Crystal & Symmetry & Functional & Result \\
\hline
ordered Zr$_{0.5}$Ti$_{2.5}$Pd$_2$ & P2$_1$ & ML-r²SCAN & single-crystal elastic constant C44 49 GPa \\
SrMg$_{11}$Rh & C2/m & ML-r²SCAN & reflectivity (650 nm) 74 % \\